- GaAs3Se6 (P2_1/m): ML-r2SCAN meta-GGA r2SCAN electronic dielectric constant 12.4
- β-Al0.75Ga1.25O3/β-Al0.25In0.25Ga1.5O3 on β-Lu2O3(−201): an ML model of a dielectric-dependent hybrid+SOC (remark: this method failed a lab check) conduction band offset (second layer relative to the first layer) -0.45 eV